CsCl-type SmRh (111) on a tetragonal InGaP2 (112) [zincblende (110)] substrate was studied in ML-r²SCAN+rVV10 (remark: this method failed a lab check), where its work of separation (WoS) equals 2.48 J m-2. Within ML-r²SCAN+rVV10, Fm-3m HfO2(111) on P-3m1 TiS2(0001) (remark: this method failed a lab check) is found to have a work of separation (WoS) of 0.40 J m-2. Within ML-r²SCAN+rVV10, monoclinic CaGa4O7 (20-1) on a cubic BaTe (100) substrate (remark: this method failed a lab check) is found to have a work of separation (WoS) of 1.03 J m-2. Within ML-r²SCAN+rVV10, P-AuBr (001) on a cubic RbCl (110) substrate (remark: this method failed a lab check) is found to have a work of separation (WoS) of 0.18 J m-2. Within ML-r²SCAN+rVV10, Heusler Co2FeSi (111) on a β-Mo2N (100) substrate (remark: this method failed a lab check) is found to have a work of separation (WoS) of 4.16 J m-2. Within ML-r²SCAN+rVV10, P63/mmc Mg(0001) on Ia-3 La2O3(110) (remark: this method failed a lab check) is found to have a work of separation (WoS) of 0.80 J m-2. Within ML-r²SCAN+rVV10, tetragonal ZrSiSe (001) on a tetragonal HfO2 (001) substrate (remark: this method failed a lab check) is found to have a work of separation (WoS) of 0.37 J m-2. Within ML-r²SCAN+rVV10, rutile RuO2 (101) on an orthorhombic Pd2B (110) substrate (remark: this method failed a lab check) is found to have a work of separation (WoS) of 1.65 J m-2. Within ML-r²SCAN+rVV10, orthorhombic Sc2Se3 (001) on an orthorhombic LaScO3 (100) substrate (remark: this method failed a lab check) is found to have a work of separation (WoS) of 1.42 J m-2. orthorhombic Cu2SnTe3 (101) on a rhombohedral NaYS2 (10-14) substrate was studied in ML-r²SCAN+rVV10 (remark: this method failed a lab check), where its work of separation (WoS) equals 0.47 J m-2. Within ML-r²SCAN+rVV10, bcc Li (100) on a monoclinic NdS2 (100) substrate (remark: this method failed a lab check) is found to have a work of separation (WoS) of 1.24 J m-2. Within ML-r²SCAN+rVV10, rhombohedral AgScO2 (01-12) on a cubic Cu3Au (100) substrate, lattice match 2 (remark: this method failed a lab check) is found to have a work of separation (WoS) of 1.61 J m-2. hexagonal ScAl3C3 (0001) on a tetragonal Ga2AsP (001) [zincblende (100)] substrate was studied in ML-r²SCAN+rVV10 (remark: this method failed a lab check), where its work of separation (WoS) equals 2.03 J m-2. P63/mmc Tm(10-10) on Im-3 IrSb3(110) was studied in ML-r²SCAN+rVV10 (remark: this method failed a lab check), where its work of separation (WoS) equals 3.27 J m-2. P21/m TiS3(10-1) on Fm-3m Mg2Si(111) was studied in ML-r²SCAN+rVV10 (remark: this method failed a lab check), where its work of separation (WoS) equals 0.88 J m-2. AuCu3-type TmIn3 (110) on a cubic BaTe (100) substrate was studied in ML-r²SCAN+rVV10 (remark: this method failed a lab check), where its work of separation (WoS) equals 0.74 J m-2. Within ML-r²SCAN+rVV10, orthorhombic Ca3AsN (001) on a triclinic CaGe2O5 (10-1) substrate (remark: this method failed a lab check) is found to have a work of separation (WoS) of 2.04 J m-2. Within ML-r²SCAN+rVV10, monoclinic BiO2 (100) on a rhombohedral Bi2Se3 (0001) substrate (remark: this method failed a lab check) is found to have a work of separation (WoS) of 0.25 J m-2. monoclinic Ba2Bi2O5 (100) on an orthorhombic FeSe2 (010) substrate, lattice match 2 was studied in ML-r²SCAN+rVV10 (remark: this method failed a lab check), where its work of separation (WoS) equals 0.75 J m-2. Within ML-r²SCAN+rVV10, Cc Cu2GeS3(010) on Fm-3m Cu(100), fit 3 (remark: this method failed a lab check) is found to have a work of separation (WoS) of 1.75 J m-2. zircon-type ZrSiO4 (110) on a tetragonal La2Pd2O5 (100) substrate, lattice match 2 was studied in ML-r²SCAN+rVV10 (remark: this method failed a lab check), where its work of separation (WoS) equals 1.12 J m-2. Within ML-r²SCAN+rVV10, I4/m Nb5Te4(110) on C2/m HgCdO2(100) (remark: this method failed a lab check) is found to have a work of separation (WoS) of 1.03 J m-2. hexagonal Cr2AlC (10-10) on a hexagonal CrSi2 (10-10) substrate was studied in ML-r²SCAN+rVV10 (remark: this method failed a lab check), where its work of separation (WoS) equals 2.85 J m-2. monoclinic LaNbO4 (22-1) on a cubic PbS (100) substrate, lattice match 2 was studied in ML-r²SCAN+rVV10 (remark: this method failed a lab check), where its work of separation (WoS) equals 0.68 J m-2.